Rough figures, taken from calculations and perturbed at random.

Within the approximate r2SCAN+rVV10 with HSE06 band edges approximation, the p-type barrier height for γ′-Cu₃Al(100)/orthorhombic PbCl₂(001) (remark: this method failed a lab check: a barrier's change between two metals on one substrate) takes the value 2.76 eV.
According to approximate r2SCAN+rVV10 with HSE06 band edges, the valence band lineup (ZrS₂ measured from LaOCl) for monolayer LaOCl stacked on monolayer ZrS₂ (remark: this method failed a lab check: barrier for holes) equals about 1.1 eV.
This section concerns the C-F pair (C_Si–Fᵢ) in zincblende Si₀.₅Ge₀.₅ (atomically ordered alloy) (remark: the host may rearrange around C_Si–F_i(0); C_Si(0) can rearrange into a lower defect; F_i can rearrange into a lower defect), whose association energy for neutral defects (positive = bound) in approximate hybrid DFT (HSE06) is about 0.42 eV.
The approximate hybrid DFT (HSE06) data give the partitioning energy (bulk AlAs minus bulk GaAs) for carbon occupying the arsenic site at the boundary between the AlAs layer and the underlying GaAs(001) (1.56·10¹⁴ at./cm²) as about -0.31 eV.
The approximate hybrid DFT (HSE06) functional places the interfacial segregation energy relative to bulk GaAs for Sb in place of As at the interface of Al0.25Ga0.75As on GaAs(001) (1.56×10¹⁴ per cm²) at 0.0 eV.
We report the approximate r2SCAN (Ansatz, on a learned potential's structure, grain ang: 14, mesh ang: 24) per-defect segregation energy for a Σ3(112) grain boundary in W with H at interstitial site 3 and substitutional Si at the tight site as about -0.10 eV.
The approximate DFT (r2SCAN) result for the (0/-1) CTL above the VBM of Al on Zr's site in monoclinic ZrO2 (P21/c) is about 0.16 eV.
Here the band offset shift (Si − Si₀.₇₅Ge₀.₂₅) for Pb_Ge or Pb_Si at the interface between Si and the Si₀.₇₅Ge₀.₂₅(001) substrate (1.66·10¹⁴ at./cm²) (remark: the alloy is an ordered stand-in) is given by approximate hybrid DFT (HSE06) as 0.00 eV.
